ML-r2SCAN+SOC gives Rb₄HCl₃ (Pm3̄m) a valence spin splitting coefficient α of 0.0000 eV Å.